Properties predicted by machine learning for materials that may not exist

Calculations on Dy2FeSbO7 in Imma with ML-r²SCAN+U yield an enthalpy of formation of -2.8 eV per atom.

Calculations on ZnCrO3 in P-1 with ML-r²SCAN+U yield an enthalpy of formation of -1.9 eV per atom.

With ML-r2SCAN, we obtain for LaAl4Si3 in P-6m2 an enthalpy of formation of -0.2 eV per atom.

With ML-r2SCAN, we obtain for Ra6ThO8 in Fm-3m an enthalpy of formation of -2.9 eV per atom.

With ML-r2SCAN, we obtain for Ba2CoAgN in P4/mmm an enthalpy of formation of -0.4 eV per atom.

With ML-r²SCAN+rVV10, we obtain for SrLaCd4PSe4S in P-1 an enthalpy of formation of -1.2 eV per atom.

With ML-r2SCAN, we obtain for Zr2Au3Zn3 in R3m an enthalpy of formation of -0.4 eV per atom.

Calculations on Sc5Cu12SnPt15 in P-31m with ML-r2SCAN yield an enthalpy of formation of -0.6 eV per atom.